compound; theory; remark; modulus of elasticity [GPa]
non-crystalline Ge22.2Ta9.5O68.3; ML-r2SCAN+rVV10; a learned potential made the glass; 62
non-crystalline Al27.2Y8.8B4O60; ML-r2SCAN+rVV10; a learned potential made the glass; 126
non-crystalline Sn17.3B16.6Ge2.2O63.9; ML-r2SCAN+rVV10; a learned potential made the glass; 84
non-crystalline Sn19.3Al13.9Zr2.5O64.3; ML-r2SCAN+rVV10; a learned potential made the glass; 146